Machine-learning estimates, not calculations

With ML-r2SCAN+rVV10, we obtain for a film of Pm-3n trivanadium silicide (100) on P4mm barium titanate (100) (remark: this method failed a lab check: work of separation) an interfacial work of separation of 2.6 J/m2. Calculations on a film of Pna21 magnesium silicon nitride (010) on P63mc gallium nitride (10-10) with ML-r2SCAN+rVV10 yield an interfacial work of separation of 2 J/m2. With ML-r2SCAN+rVV10, we obtain for P21/m HfTe3(001) on P4/mmm TaRu(111) an interfacial work of separation of 1.9 J/m2. With ML-r2SCAN+rVV10, we obtain for Fm-3m HoS(100) on F-43m Li2AgSb(110) (remark: this method failed a lab check: work of separation) an interfacial work of separation of 1 J/m2. With ML-r2SCAN+rVV10, we obtain for a film of Cmcm Fe3Al2Si4(001) on R-3m gallium germanium telluride (0001) (remark: this method failed a lab check: work of separation) an interfacial work of separation of 0.9 J/m2. Calculations on a film of I4/mcm Pt3Ge(101) on P63/mmc rhenium(0001) with ML-r2SCAN+rVV10 yield an interfacial work of separation of 4.5 J/m2. Calculations on a film of P4/mbm V3B2(100) on I4/mcm dihafnium silicide (211) with ML-r2SCAN+rVV10 yield an interfacial work of separation of 4.6 J/m2. With ML-r2SCAN+rVV10, we obtain for Pm-3m ScAl3(110) on P4/mmm FeNi(100) an interfacial work of separation of 3.6 J/m2. Calculations on a film of P42/mnm chromium dioxide (110) on Pnma diniobium carbide (201) with ML-r2SCAN+rVV10 yield an interfacial work of separation of 3.5 J/m2. Calculations on a film of P21/m molybdenum ditelluride (001) on I4/mmm diplatinum silicide (101) with ML-r2SCAN+rVV10 yield an interfacial work of separation of 0.9 J/m2. With ML-r2SCAN+rVV10, we obtain for a film of P4mm lead titanate (210) on Pm-3m Mg3NF3(100) an interfacial work of separation of 1.6 J/m2. Calculations on a film of Fm-3m rhodium(111) on C2/m indium germanate (110) with ML-r2SCAN+rVV10 (remark: this method failed a lab check: work of separation) yield an interfacial work of separation of 1.6 J/m2. Calculations on a film of Fm-3m iridium(111) on I41md niobium arsenide (103) with ML-r2SCAN+rVV10 yield an interfacial work of separation of 3.3 J/m2. Calculations on the ruthenium aluminide (110)–Co-terminated cobalt monosilicide (111) interface with ML-r2SCAN+rVV10 (remark: this method has passed no lab check, and failed one on pairs that react) yield an interfacial work of separation of 3.8 J/m2. With ML-r2SCAN+rVV10, we obtain for a film of Immm V3B4(001) on P-3m1 barium magnesium niobate (10-12) (remark: this method failed a lab check: work of separation) an interfacial work of separation of 1.7 J/m2. Calculations on the lead(111)–vanadium nitride (001) interface with ML-r2SCAN+rVV10 (remark: this method has passed no lab check, and failed one on pairs that react) yield an interfacial work of separation of 0.9 J/m2. With ML-r2SCAN+rVV10, we obtain for a film of Fm-3m aluminum(111) on R-3c aluminum fluoride (01-12) (remark: this method failed a lab check: work of separation) an interfacial work of separation of 0.3 J/m2. Calculations on P63mc GaN(0001)B on P63/mmc MoTe2(0001) with ML-r2SCAN+rVV10 yield an interfacial work of separation of 0.5 J/m2. With ML-r2SCAN+rVV10, we obtain for a film of I4/mmm indium(001) on P6/mmm LaGa2(10-12) an interfacial work of separation of 1.8 J/m2. Calculations on a film of P63/mmc ruthenium(0001) on Pnma strontium metavanadate (001) with ML-r2SCAN+rVV10 (remark: this method failed a lab check: work of separation) yield an interfacial work of separation of 1.5 J/m2. Calculations on a film of Im-3m tungsten(110) on Immm V3B4(112) with ML-r2SCAN+rVV10 yield an interfacial work of separation of 5.8 J/m2. With ML-r2SCAN+rVV10, we obtain for a film of P63/mcm Sc5Si3(10-10) on Pm-3m TmAu(110) an interfacial work of separation of 2.4 J/m2. Calculations on a film of Pm-3m YbHg(110) on P-43m Cu3VS4(110) with ML-r2SCAN+rVV10 (remark: this method failed a lab check: work of separation) yield an interfacial work of separation of 1.8 J/m2. With ML-r2SCAN+rVV10, we obtain for Fm-3m Ir(100) on I4/mmm ZrAl3(001) an interfacial work of separation of 5.8 J/m2.